Estimated by a model fitted to DFT

monoclinic HfO2, Ba_Hf-N_i complex
functional: ML-HSE06
binding energy (positive if they attract) (Ba_Hf(0) + N_i(+3) → Ba_Hf–N_i(+3)): 1.14 eV